ML-DFT (r2SCAN) predicts that CsRa2Nb3O10 [P4/mmm] has a ΔE$_{f}$ of -3.01 eV/atom. ML-HSE06 + spin-orbit coupling gives the Ge–Al$_{0.5}$Ga$_{0.5}$As$_{0.75}$P$_{0.25}$ heterointerface on GaAs(001) (remark: this method failed a lab check) an E$_{v}$(first layer) - E$_{v}$(second layer) of 0.99 eV.